# Neural-network predictions for known or invented materials (not calculations)

ML-r2SCAN run on NiPd5 [P-6m2, No. 187] finished: bulk modulus = 182 GPa
an ML model of a dielectric-dependent hybrid + spin-orbit coupling run on PbTiO3/LaLuO3 heterojunction on BaSnO3(001) (remark: this method failed a lab check) finished: valence band discontinuity ΔEv (positive if higher in PbTiO3) = 0.68 eV
ML-r2SCAN run on Y4Ni3Zn(1 0 1) surface [P4/mmm, No. 123] finished: work function φ = 3.08 eV
ML-HSE06 run on Sr2BN2Br [R-3m], interstitial B (remark: further charges may be stable) finished: (1+/0) donor level above the valence band = 2.88 eV
ML-r2SCAN run on CsSnAsO3 [P213, No. 198] finished: estimated electronic band gap = 3.36 eV
ML-r2SCAN+rVV10 run on a-In-Nb-Si-Sn-O (cation ratio In:Nb:Si:Sn = 40:35:13:12) (remark: a learned potential made the glass) finished: mass density = 5.42 g cm⁻³
ML-HSE06 + spin-orbit coupling run on Cd0.625Zn0.375Se/GaSb0.9375As0.0625 heterojunction on AlAs0.3125Sb0.6875(001) (remark: this method failed a lab check) finished: valence band discontinuity ΔEv (positive if higher in Zn0.375Cd0.625Se) = -1.46 eV
ML-r2SCAN run on Ca2VN3 [Cmce], (001) surface finished: specific surface energy = 1.18 J/m²
ML-r2SCAN with HSE06 band edges run on GaP [P63mc, No. 186], Sc incorporated on the Ga sublattice (Sc(Ga)) (remark: further charges may be stable) finished: (0/1−) acceptor level above the valence band = 2.24 eV
ML-r2SCAN with HSE06 band edges run on HfW2/InGaP2(001) (remark: this method failed a lab check) finished: Schottky barrier to the conduction band = 0.70 eV
ML-PBEsol+U, on the structure from r2SCAN+U run on FeTi6TaO16 [C2/m, No. 12] finished: optical permittivity ε_opt = 7.74
ML-r2SCAN run on Na3LiGa4Si8O24(1 0 1) surface [P2, No. 3] finished: ionization potential (IP) = 6.87 eV
ML-r2SCAN+rVV10 with HSE06 band edges run on Fm-3m GeTe(111) on R-3m CuGaO2(11-20) finished: valence band discontinuity ΔEv (positive if higher in GeTe) = 1.34 eV
ML-r2SCAN run on MgP4O6Cl10 [P-1, No. 2] finished: optical permittivity ε_opt = 2.48
ML-r2SCAN run on CsMgNbO4 [C2/c], at 300 K finished: κL (isotopically pure) = 1.18 W m⁻¹ K⁻¹
ML-r2SCAN+rVV10 run on amorphous Ta75W25 oxide (remark: a learned potential made the glass) finished: mass density = 6.81 g cm⁻³